Values estimated by a neural network for known or invented materials (not first-principles results).

We ran ML-r²SCAN on the (110) surface of HgMgZn2S4 in I-42m and found that its surface energy is 0.49 J/m^2. We ran ML-RPBE on the Na10Ca14La7US32 (151) surface in No. 65 and found that its E_ad of S using RPBE is -0.41 eV. We ran ML-r²SCAN on the BaCu5As3 (010) surface in No. 63 and found that its E_vac − E_F is 4.04 eV. When HfBiH in P-6m2 is calculated with ML-optB86b-vdW, the predicted band gap is 0.00 eV. We ran ML-r²SCAN on an amorphous SiO2/HfO2 gate stack with 75% Ac–25% Pa oxide dipole layer (remark: a learned potential made the glass; this method failed a lab check; the HfO2 is largely crystalline) and found that its ΔV_th is -0.454 V. We ran ML-r²SCAN+rVV10 on non-crystalline 77.7HfO2-18.7SiO2-3.6La2O3 (mol%) (remark: a learned potential made the glass) and found that its mass density (ρ) is 7.95 g cm⁻³. We ran ML-PBEsol with spin–orbit coupling on ScHf2N3 in No. 164 and found that its ρ(300 K) is 12.2 uOhm cm. We ran ML-r²SCAN with HSE06 band edges on a S_F center in YOF in No. 166 (Δμ at the growth limit of lowest defect ΔH_f) (remark: further charges may be stable) and found that its defect formation enthalpy with the Fermi energy at midgap is 2.53 eV. When non-crystalline 55MgO-45SiO2 (mol%) is calculated with ML-r²SCAN (remark: a learned potential made the glass), the static dielectric constant ε_0 is 7.38. We ran ML-r²SCAN on Ca2PdPt4Ge3 in No. 115 and found that its shear modulus G is 23.5 GPa. We ran ML-r²SCAN+rVV10 on SbOCl in Pnma and found that its electron effective mass is 0.59 m₀. We ran ML-r²SCAN+rVV10 on non-crystalline Si0.51Al0.49O0.494N0.841 (remark: a learned potential made the glass) and found that its elastic modulus is 201 GPa.